Output of a DFT surrogate for materials that may not exist.

Calculations on CoPt on 3C-SiC(001) with ML-DFT (r2SCAN) yield an interface energy of 0.95 J/m².